Estimates, from a fitted model

Columns: ML-estimated band-gap energy [eV]; ML-estimated modulus of compression [GPa]
AuOF (#129): 1.93 66
BaNd2Se4: 2.16 54
MoSe1.99Pd0.01: 1.42 45.5
TlSe2F: 1.75 25.1
BaNd2Cd0.01Zn0.99S5: 2.57 65
Cu0.1Zn0.9SeO3: 3.40 50
Cd2GeO6Si: 4.20 129
Mg1.2Zn0.8PN3: 4.46 166
BiAg(MoO4)2 (#13): 2.47 84
MgNb2Hg3O9: 3.27 126
BaMn2Te0.1Se3.9O12: 3.36 42.9
Ba0.9Ca0.1MoO4: 4.35 57
La0.95Ce0.05Cl3: 6.13 37.9
Cs6Zr3Ag2Bi2I26: 1.70 12.3
Cu1.95ZnGe0.1961Sn0.1739Si0.64Se4: 1.64 68
AgGeS2: 2.21 49.2
CsYb3O5: 4.10 99
Ba2CWO6: 3.65 67
Cs2NaLa0.75Bi0.25Cl6: 4.68 19.6
Nd2CCl2: 0.53 41.4
BaCFO3Rb: 6.24 43.7
CeFeO3: 1.72 166
LiTlGeO4: 3.04 83
ErBr0.05Cl2.95: 6.22 21.8
K6Ta1.4Nb2.6S22: 1.94 19.3
Cs3Bi1.3Sb0.7Br9: 2.42 13.6
HfK4S4 (P-1): 3.22 20.9
Ge2Te3: 1.02 23.8
NaWCl6: 1.47 13.7
PbTe0.45Au0.175Se0.175S0.2: 0.45 43.3
K10Mg4Ge4S17: 3.33 23.9
KGaC4N4 (#88): 6.81 10.2